Values estimated by a neural network (not calculations):

With ML-r²SCAN+rVV10, we obtain for F-43m GaP(100) on I4/mmm CaO2(001) (remark: this method failed a lab check) a work of separation (WoS) of 1.51 J/m^2. Calculations on Co2MnGa(110) (Fm-3m)/YSb(100) (Fm-3m) with ML-r²SCAN+rVV10 (remark: this method failed a lab check) yield a work of separation (WoS) of 2.06 J/m^2. Calculations on P-4m2 AlGaAs2(100) [zincblende (110)] on P31c Si3N4(10-10) with ML-r²SCAN+rVV10 (remark: this method failed a lab check) yield a work of separation (WoS) of 1.86 J/m^2. With ML-r²SCAN+rVV10, we obtain for I4/mcm Cr5B3(112) on R-3c TeO3(0001) (remark: this method failed a lab check) a work of separation (WoS) of 6.17 J/m^2. With ML-r²SCAN+rVV10, we obtain for P6/mmm ThIr5(11-21) on C2/m Ni3Sn4(100), fit 3 (remark: this method failed a lab check) a work of separation (WoS) of 3.71 J/m^2. With ML-r²SCAN+rVV10, we obtain for Sb2Te2Se(0001) (R-3m)/Cu3PSe4(010) (Pmn2_1) (remark: this method failed a lab check) a work of separation (WoS) of 0.29 J/m^2. Calculations on CdCN2(11-20) (R-3m)/MgSe(100) (Fm-3m) with ML-r²SCAN+rVV10 (remark: this method failed a lab check) yield a work of separation (WoS) of 0.66 J/m^2. Calculations on ScB2(10-11) (P6/mmm)/CaF2(110) (Fm-3m) with ML-r²SCAN+rVV10 (remark: this method failed a lab check) yield a work of separation (WoS) of 0.83 J/m^2.